Task: estimate the ML-r2SCAN+rVV10 result for the rhombohedral SrSn₂As₂(0001)/orthorhombic Sr₂Si(100) interface (remark: this method failed a lab check).
Answer: W_sep 0.83 J/m²

Q: What does ML-r2SCAN+rVV10 give for the rhombohedral NaLuS₂(0001)/rhombohedral Sr₂NI(0001) interface (remark: this method failed a lab check)?
A: The W_sep is 0.23 J/m².

Task: estimate the ML-r2SCAN+rVV10 result for the tetragonal Zr₂Si(211)/orthorhombic AlGaN₂(010) [wurtzite (10-10)] interface (remark: this method failed a lab check).
Answer: W_sep 2.82 J/m²

Q: What does ML-r2SCAN+rVV10 give for the cubic PbS(100)/tetragonal BaAl₂Te₄(100) interface (remark: this method failed a lab check)?
A: The W_sep is 0.26 J/m².